Estimates, from a fitted model

The ML-estimated Debye temperature of the Zr-Ag-Ga compound ZrAg2Ga is on the order of 220 kelvin.
The room-temperature ML-estimated compression modulus in BiI3O23Ru4Sr6 is 66 GPa.